# A fitted model's guesses for real and hypothetical materials

With ML-r²SCAN, we obtain for Ti$_2$Ir$_3$Pt$_3$ [Pmmm, orthorhombic] an elastic constant C$_{13}$ of 209 GPa.